These calculated values have been blurred a little, so none is exact.

The approximate r2SCAN+rVV10 prediction for the work of separation of the Fm-3m Rh (110)/Pm-3m LaAlO3 (110) interface (remark: this method failed a lab check: work of separation) is 1.63 J m⁻².
Note on substitutional Bi on Ge or Si sites at the Si0.5Ge0.5/Ge(001) interface (2D concentration of 1.55×10¹⁴ atoms per cm²) (remark: the alloy is an ordered stand-in): interfacial segregation energy relative to bulk Si0.5Ge0.5 with approximate DFT-r2SCAN is 0.05 eV.
According to approximate DFT-HSE06, the impurity transfer energy from bulk InP to bulk In0.5Ga0.5As for zinc sitting on gallium or indium sites where the In0.5Ga0.5As layer meets the underlying InP(001) (2D concentration of 1.43×10¹⁴ atoms per cm²) equals -0.22 eV.
For a defect pair of a magnesium atom occupying a zinc lattice site and an oxygen self-interstitial in InGaZnO4 (P2/m, ordered mixed crystal), approximate DFT-HSE06 gives the pairing energy (isolated defects minus complex) for (Mg_Zn-O_i)^{2+} from Mg_Zn^{0} + O_i^{1+} + h⁺ as about 0.74 eV.
With exchange and correlation described by approximate DFT-HSE06, the pairing energy (isolated defects minus complex) for neutral pair from neutral constituents for a defect pair of a germanium substitutional and a platinum substitutional in Si-I is about 0.35 eV.
Using approximate r2SCAN (VASP, relaxed), we find that the electron injection barrier shift for substitutional C on Si site 7, coordinated by 7 Ti, 2 Ge and 1 Si, in the amorphous layer at the Ti0.50(Si,Ge)0.50/Si0.5Ge0.5 interface (wide sample 3) is about -0.01 eV.
For H (interstitial) at the boundary between the Si0.5Ge0.5 layer and the underlying Ge(001) (2D concentration of 0.78×10¹⁴ atoms per cm²) (remark: the alloy is an ordered stand-in), the approximate DFT-r2SCAN E_seg (from bulk Ge) is about -0.14 eV.
The value we adopt for the approximate DFT-r2SCAN solute segregation energy at the strongest trapping site of Pd in Ni at 550 K is about -0.61 eV.
For the E_seg (from bulk Si) of the Ge/Si(001) heterojunction with Li incorporated interstitially at the interface (2D concentration of 1.69×10¹⁴ atoms per cm²), approximate DFT-HSE06 yields 0.0 eV.
If approximate HSE06 + spin-orbit coupling is used for the B dopant occupying the Ge position at site 1, next to 1 Ti and 4 Ge, within amorphous Ti0.33(Si,Ge)0.67 in contact with Si0.5Ge0.5 (sample 2), the resulting ΔE_seg (bulk reference) is 0.02 eV.
As for a defect pair of a hafnium atom occupying an aluminum lattice site and a zirconium atom occupying an aluminum lattice site in wurtzite AlN (P6_3mc), the transition level ε(1+/2+) measured from the VBM with approximate DFT-r2SCAN comes out at about 3.48 eV.
The approximate HSE06 + spin-orbit coupling VBO (first layer − the second layer) for the junction between Zn0.6875Mg0.3125S0.625Te0.375 and ZnSe, strained to GaAs (001) is 0.56 eV.
Note on B migration by the vacancy mechanism in AlN (P63mc, wurtzite, on Al's site, paired with a vacancy of Al, charge -3): upper limit on E_mig for 3D diffusion with approximate DFT-r2SCAN is about 2.36 eV.
With approximate r2SCAN+rVV10, the work of separation for the Ir (001)–MoSi-terminated Mo3Si (001) interface (remark: this method failed its lab check) is 5.4 J m⁻².
